Crystal & Symmetry & System & Method & Remark & Result \\
\hline
CrTaO4 & P21/c & (11-2) surface & ML-r2SCAN+U+rVV10 & - & ionization energy 6.56 eV \\
pyrochlore Hf₂Ho₂O₇ & - & (210) facet, from the bulk band edges & ML-HSE06 & 4f levels left out & ionization energy 6.13 eV \\
CoScAs₂ & P4/nmm, tetragonal & - & ML-r2SCAN & - & formation energy -0.75 eV/atom \\
amorphous Ta₇₈B₂₂ alloy (at.%, density 2.324 g/cm³) & - & - & ML-r2SCAN & a learned potential made the glass & static dielectric constant 17.8 \\
Sr2Mg2Al & C2/c & - & ML-r2SCAN & - & shear modulus 16.3 GPa \\
ScLi₅S₄ & Pmmn, orthorhombic & - & ML-r2SCAN & - & hole mass 1.50 m_e \\
BeCa₂N₂ & C2/m, monoclinic & Ca vacancy diffusion, ion charge: 3, path: the easiest & ML-HSE06 on a learned potential's paths & - & migration barrier 0.89 eV \\
amorphous Zr55Al40Cu5 oxide & - & - & ML-r2SCAN with HSE06's shift & a learned potential made the glass; this method failed a lab check & predicted Tauc gap 4.95 eV \\
Mg₃CaGe₂ & C2/m, monoclinic & - & ML-r2SCAN & - & formation energy -0.41 eV/atom \\
Ag₃Ti₄NaBa₈O₂₄ & P4/mbm, tetragonal & - & ML-r2SCAN & - & hole mass 2.60 m_e \\
CuKCO₃ & Ibca, orthorhombic & - & ML-r2SCAN & - & formation energy -1.45 eV/atom \\
Mo & Im-3m & dilute Ga solute & ML-r2SCAN & - & heat of solution from its element -0.22 eV \\
AlCu₂ScS₄ & I-42m, tetragonal & - & ML-HSE06 & - & predicted band gap 2.66 eV \\
SnMgSc₂N & P4/mmm, tetragonal & - & ML-r2SCAN & - & bulk modulus 106 GPa \\
Pb₆Mg₄SeS₉ & P4/mmm, tetragonal & (101) facet & ML-r2SCAN & - & surface energy 0.31 J/m2 \\
amorphous Be0.7Al0.3O1.15 on 4H-SiC & - & - & ML-r2SCAN with hybrid band edges & a learned potential made the glass; this method failed a lab check & electron barrier 1.65 eV \\
Si₃Ge(110) [diamond structure (100)] covered by Ti₂AlN(10-10) & - & - & ML-r2SCAN+rVV10 with HSE06 band edges & this method failed a lab check & electron barrier 0.43 eV \\
silica–crystalline ScTaC₂ interface & - & - & ML-r2SCAN & a learned potential made the glass; this method failed a lab check & effective work function 4.18 eV \\
Au₇W₇FeCd₇ZnAl & P-1, triclinic & - & ML-r2SCAN & - & formation energy 0.01 eV/atom \\
Y₃Cs₃B₂Te₈ & R-3c, rhombohedral & (11-20) facet & ML-r2SCAN+rVV10 & - & surface energy 0.37 J/m2 \\
MnSnF₆ & R-3, rhombohedral & - & ML-HSE06 & - & predicted band gap 3.92 eV \\
potassium deposited on SiGe(001) & - & - & ML-r2SCAN & - & interface energy 0.16 J/m² \\
amorphous Si82Al18 oxynitride with 54% N & - & - & ML-r2SCAN+rVV10 & a learned potential made the glass & Young's modulus 178 GPa \\
La4Te3Pd16Se & P63mc & - & ML-HSE06 & - & predicted band gap 0.00 eV \\